Estimated by a model fitted to DFT

Crystal	Method	Remark	Interfacial work of separation [J/m2]
Au (111) on C (111) (diamond type)	ML-estimated r²SCAN+rVV10	this method failed its lab check	0.77
orthorhombic Ti3B4 (001)/cubic InAs (110) interface	ML-estimated r²SCAN+rVV10	this method failed a lab check: work of separation	1.96
M'-GdTaO4 (11-1)/orthorhombic Sr2PdO3 (101) interface	ML-estimated r²SCAN+rVV10	-	0.86
tetragonal Pt3Ge (211)/cubic TiIr3 (110) interface	ML-estimated r²SCAN+rVV10	-	4.75
Heusler Co2FeSi (100)/hexagonal CuS (0001) interface	ML-estimated r²SCAN+rVV10	-	2.7
Pm-3m YPt3(100) on Pm-3m YMg(100)	ML-estimated r²SCAN+rVV10	-	4.51
tetragonal WSi2 (110)/α-V3S (110) interface	ML-estimated r²SCAN+rVV10	-	3.83
Ibam Na3AgO2(001) on Fd-3m Si(100)	ML-estimated r²SCAN+rVV10	-	1.59
fcc Rh (110)/B2 VTc (111) interface	ML-estimated r²SCAN+rVV10	-	6.06
fcc Cu (111)/D022 NbGa3 (101) interface	ML-estimated r²SCAN+rVV10	-	3
cubic ScAl3 (110)/cubic BaSnO3 (100) interface	ML-estimated r²SCAN+rVV10	this method failed a lab check: work of separation	2.7
cubic Sr3SnO (100)/tetragonal Hf5Te4 (100) interface	ML-estimated r²SCAN+rVV10	-	0.72
P4/mmm TiAl(001) on I-4 ZnGa2Se4(100)	ML-estimated r²SCAN+rVV10	this method failed a lab check: work of separation	2.48
bcc Cs (111)/cubic TiN (100) interface	ML-estimated r²SCAN+rVV10	-	0.34
L12 VIr3 (100)/triclinic HfZrO4 (001) [baddeleyite (001)] interface	ML-estimated r²SCAN+rVV10	this method failed a lab check: work of separation	3.1
Pca21 CoAsS(010) on P4mm BaTiO3(100)	ML-estimated r²SCAN+rVV10	-	0.74
MAX-phase Ti2GaN (0001)/rhombohedral Ti2O3 (01-12) interface	ML-estimated r²SCAN+rVV10	-	2.66
P-3m1 Ag2F(10-10) on Fm-3m NaCl(110)	ML-estimated r²SCAN+rVV10	this method failed a lab check: work of separation	1
body-centered tetragonal In (101)/orthorhombic Ag2SeO4 (001) interface	ML-estimated r²SCAN+rVV10	this method failed a lab check: work of separation	0.99
tetragonal Co2B (110)/hexagonal Zn (0001) interface	ML-estimated r²SCAN+rVV10	-	3.54
orthorhombic PtGe (011)/orthorhombic PdGe (011) interface	ML-estimated r²SCAN+rVV10	-	2.52
cubic TmAu (110)/tetragonal Pr2O2Te (101) interface	ML-estimated r²SCAN+rVV10	this method failed a lab check: work of separation	1.1
cubic LaPd3 (111)/cubic SrMg (111) interface	ML-estimated r²SCAN+rVV10	-	2.35
hexagonal Ru (10-11)/cubic VH2 (110) interface	ML-estimated r²SCAN+rVV10	-	3.96
cubic TaC (100)/cubic CoSi (111) interface	ML-estimated r²SCAN+rVV10	-	3.44
CsCl-type SmRh (110)/hexagonal TiSe (10-10) interface	ML-estimated r²SCAN+rVV10	-	1.87
tetragonal Mo2B (101)/tetragonal TaO2 (100) interface	ML-estimated r²SCAN+rVV10	-	2.45
Pnma Ni2Ge(001) on Pm-3m YPt3(111)	ML-estimated r²SCAN+rVV10	-	3.47
scheelite-type SrZnF4 (101)/trigonal CaMg2N2 (10-11) interface	ML-estimated r²SCAN+rVV10	-	1.59
cubic Ni3Ge (111)/tetragonal SrHBr (001) interface	ML-estimated r²SCAN+rVV10	this method failed a lab check: work of separation	0.45
tetragonal AlInP2 (001) [zincblende (100)]/cubic BaSnO3 (100) interface	ML-estimated r²SCAN+rVV10	-	1.39
hexagonal YCu5 (0001)/cubic PbSe (110) interface	ML-estimated r²SCAN+rVV10	this method failed a lab check: work of separation	1.5